Predictions of a model fitted to DFT for possibly hypothetical materials (not calculations).

[ML-r²SCAN] Bi1 K1 Sr1 (Pnma), (101) surface plane: IP = 2.78 eV
[ML-r²SCAN] Be1 O12 Ta4 Zn1 (Cmmm), (010) surface plane: IP = 7.73 eV
[ML-r²SCAN] GaN (F-43m), (111) surface: IP = 5.67 eV
[ML-r2SCAN+U] Cr1 O8 Sc2 Se1 W1 Y1 (P1̄), (001) surface plane: IP = 5.17 eV
[ML-r²SCAN] KTa2CrPb2O9 (P-1), (100) surface: IP = 4.15 eV
[ML-r2SCAN+rVV10] Rb2PaNp2Se6 (C2/m), (100) surface: IP = 1.92 eV
[ML-r2SCAN+U] C₉H₈N₂O₂S (P2₁), (100) surface plane: IP = 5.51 eV
[ML-r2SCAN+rVV10] B1 Ba3 O3 P1 (P6₃/mmc), (101̄2) surface plane: IP = 1.88 eV
[ML-r2SCAN+rVV10] S2 Te1 Zn3 (Cmc2₁), (110) surface plane: IP = 6.07 eV
[ML-r²SCAN] Ba1 Fr2 O6 P2 (R3̄m), (011̄2) surface plane: IP = 4.20 eV
[ML-r²SCAN] As1 Ca3 N1 (P6₃/mmc), (101̄0) surface plane: IP = 3.42 eV
[ML-r²SCAN] Ca2 O10 Sc1 Si2 Ta1 (P1̄), (110) surface plane: IP = 6.81 eV
[ML-r2SCAN+rVV10] (SeOF3)(BF4) (R3m), (11-20) surface: IP = 9.85 eV
[ML-r2SCAN+rVV10] Ga1 P1 Te1 Zn1 (Pmn2₁), (010) surface plane: IP = 5.09 eV
[ML-r²SCAN] ZnSeO4 (P4/m), (100) surface: IP = 8.40 eV
[ML-r2SCAN+rVV10] AlZn9Ge7Te3P13 (P2/c), (100) surface: IP = 4.92 eV
[ML-r²SCAN] Ba1 Cl2 O1 Sr1 (C2/m), (001) surface plane: IP = 5.36 eV
[ML-r²SCAN] thallium metavanadate (P2₁/c), (121̄) surface plane: IP = 6.74 eV
[ML-r2SCAN+rVV10] Au3 Cs3 S2 Se4 (I4̄2d), (116) surface plane: IP = 4.56 eV
[ML-r2SCAN+rVV10] AgLiCdSiTe4 (I-4), (100) surface: IP = 5.34 eV
[ML-r²SCAN] Hf6Zr7Ge3O32 (P3), (10-10) surface: IP = 7.09 eV
[ML-r2SCAN+rVV10] Ga5 Sb3 Se3 (Cc), (010) surface plane: IP = 5.22 eV
[ML-r²SCAN] BeAlSiO3N (P63/m), (0001) surface: IP = 5.84 eV
[ML-r2SCAN+U+rVV10] Cl2 Cu1 O6 (P4₁2₁2), (001) surface plane: IP = 8.04 eV
[ML-r²SCAN] Al1 Co1 F6 N1 O1 (Pnma), (101) surface plane: IP = 6.99 eV
[ML-r²SCAN] As2 O8 Ra1 Ti1 (R3c), (101̄4) surface plane: IP = 7.21 eV
[ML-r2SCAN+rVV10] Bi2S3O12 (P21/c), (010) surface: IP = 8.34 eV
[ML-r2SCAN+rVV10] Mo1 N3 Y2 (P1̄), (010) surface plane: IP = 2.67 eV
[ML-r2SCAN+rVV10] Br1 F3 S4 Sb4 (P2₁/m), (001) surface plane: IP = 6.49 eV
[ML-r²SCAN] Mo2 Nd18 O36 Se1 (P3̄), (0001) surface plane (remark: 4f levels left out): IP = 5.80 eV
[ML-r2SCAN+U] F8 Mn3 Pd1 (R3̄), (0001) surface plane: IP = 6.64 eV
[ML-r2SCAN+rVV10] Bi2 Ir1 Rb1 Se4 (Cmc2₁), (130) surface plane: IP = 4.26 eV